Estimates from a network trained on simulations for possibly hypothetical materials (not calculations)

We ran ML-r2SCAN+rVV10 on a neutral vacancy on the P sublattice in Sr$_3$In$_2$P$_4$ (Pnnm) (P-rich) and found that its formation energy is 2.30 eV.

We ran an ML model of the study of adsorption in HSE06 (starting from r2SCAN's structures) on the (01$\bar{1}$3) face of Sc$_2$Ir$_3$In (P$\bar{3}$m1) and found that its adsorption energy of CO by HSE06 is -2.54 eV.

When SrAgGe (P4/nmm) is calculated with ML-r²SCAN, the formation energy is -0.45 eV/atom.

When Ti$_6$NbSn (Amm2) is calculated with ML-PBEsol with spin–orbit coupling, the phonon-limited resistivity at 300 K is 149 μΩ cm.

We ran ML-r2SCAN+rVV10 on a-Si$_{14}$B$_{58}$N$_{28}$ (mass density 2.225 g cm⁻³) (remark: a learned potential made the glass) and found that its formation energy is -0.32 eV/atom.

We ran ML-r2SCAN+rVV10 on Si3H12CuN2O9S (P-1) and found that its hole mass is 18.2 m_e.

We ran ML-r²SCAN on the (1 0 $\bar{1}$) face of LaSb$_3$O$_9$ (P2$_1$/m) (from the bulk band edges) and found that its ionization energy is 7.25 eV.

We ran ML-HSE06 with spin-orbit coupling on Zr$_2$Cu$_2$Ge$_3$S$_2$I$_8$ (Pbam) and found that its estimated band gap is 1.32 eV.

We ran ML-r²SCAN on Y in Ir at 550 K and found that its free energy of segregation to grain boundaries is -1.48 eV.

We ran ML-r2SCAN, quasi-harmonic to first order on BaY2TiO6 (R3) and found that its mean linear thermal expansion at 300 K by r2SCAN is 8.3 10⁻⁶/K.

We ran ML-r2SCAN+rVV10 on the (3 1 0) face of Sc$_5$Cr$_4$S (I4/m) and found that its work function is 3.39 eV.

We ran ML-r²SCAN on crystalline Nb3PtC4 on amorphous Al2O3 with 2 O/nm² between them (remark: a learned potential made the glass) and found that its unrelaxed work of separation is 2.35 J/m².

We ran ML-r2SCAN on a learned potential's paths on vacancy-mediated Cu self-diffusion in Cu(AsF$_6$)F (Imma) (ion charge: 2, path: the easiest) and found that its migration barrier is 1.38 eV.

We ran ML-r2SCAN+rVV10 with HSE06 band edges on orthorhombic iron diarsenide (010)/cubic lutetium nitride (100) and found that its valence offset (film less substrate) is -0.63 eV.

When C6H4N2O2S3 (P21/c) is calculated with ML-HSE, the electronic permittivity is 3.52.

When the (0001) face of Y$_6$RhO$_{12}$ (R$\bar{3}$) is calculated with ML-r²SCAN, the ionization energy is 6.06 eV.

We ran ML-DD-RSH-CAM on a Se antisite on the Bi site in Bi$_2$Se$_3$ (C2/m) (remark: further charges may be stable) and found that its transition level above valence band (+1/0) is 0.53 eV.

We ran ML-r2SCAN+rVV10 on amorphous 47.3ZnO-42.9SnO$_2$-9.9Ga$_2$O$_3$ (mol%) (remark: a learned potential made the glass) and found that its Young's modulus is 115 GPa.

When ordered Pt$_2$Ga$_{0.5}$Al$_{0.5}$ (Cmcm) is calculated with ML-r²SCAN, the formation energy is -0.71 eV/atom.

When monolayer BiOI on ZrSiSe is calculated with ML-r2SCAN+rVV10 with HSE06 band edges (remark: this method failed a lab check), the electron barrier is 0.11 eV.

When a neutral vacancy on the Sr sublattice in Sr$_2$ScPt$_7$As$_3$ (I$\bar{4}$m2) (Sr-rich) is calculated with ML-r²SCAN, the formation energy is 3.97 eV.

When a-Si$_{0.86}$Sc$_{0.09}$Sr$_{0.05}$O$_{1.248}$N$_{0.438}$ is calculated with ML-r²SCAN (remark: a learned potential made the glass), the estimated gap with tail states is 3.36 eV.

We ran ML-r²SCAN on the (10$\bar{1}$0) face of ScTiAl (P6$_3$/mmc) and found that its work function is 3.50 eV.

When Cs5Zr3H4F13 (C2/m) is calculated with ML-HSE, the estimated band gap is 5.55 eV.